Estimates, from a fitted model

Columns: ML-estimated direct band gap [eV]; ML-estimated formation enthalpy [eV/atom]; ML-estimated thermal conductivity [W/(cm K)]; ML-estimated bulk modulus B [gigapascals]
PdCs2Te2 1.8, -0.94, 0.0082, 22
CoCrO2 2.5, -1.76, 0.101, 180
PbCuBaSe3 [No. 62] 1.5, -1.03, 0.0054, 38
S3N 2.3, 0.27, 0.0370, 10
PbNiO2 2.2, -1.14, 0.0397, 65
Ba0.87Sr0.13TiO3 3.6, -3.45, 0.0345, 120
Ge0.8033Si0.046B0.1417Sn0.009 0.9, 0.06, 0.0466, 80
MoMn3NdN5 1.5, -0.78, 0.051, 140
Ag3Ta3Er4Br6O30 3.8, -1.46, 0.0098, 69
NaSn0.8Mn0.2As 0.60, -0.40, 0.0141, 33
Sn2Ag2Ca3Te8 1.1, -0.81, 0.0055, 34
Mn2Au2Se5 0.8, -0.38, 0.0141, 47
barium diselenite (BaSe2O5) 4.9, -1.67, 0.0145, 31
GaP0.99Bi0.01 2.4, -0.50, 0.500, 90
Cs0.75K0.25ClO3 7.3, -0.85, 0.0085, 17
NbCu3Te2S2 2.1, -0.52, 0.0253, 40
SeOF 4.7, -1.16, 0.0186, 21
HfNF 3.9, -2.82, 0.062, 180
BiH12C3S3Cl3O6 3.8, -0.64, 0.0114, 14
ScCuSe2 1.6, -1.27, 0.0216, 64
TbSn9P13 1.0, -0.26, 0.0356, 57
GeGa6Te10 1.2, -0.45, 0.0129, 31
PrSr2SbO6 5.6, -2.95, 0.0208, 130
La1.49Bi0.51Se3 1.3, -1.74, 0.0072, 61